Sc₆MnNi₅ [Cmmm] was studied in ML-r2SCAN meta-GGA, where its density equals 5.37 g cm⁻³. BaZrS₃ [C2/m] was studied in ML-r2SCAN+rVV10, where its density equals 4.24 g cm⁻³. Within ML-r2SCAN meta-GGA, Y3Ni2B6 [Immm] is found to have a density of 5.57 g cm⁻³. Within ML-r2SCAN meta-GGA, VRhCoSi [F-43m] is found to have a density of 8.09 g cm⁻³.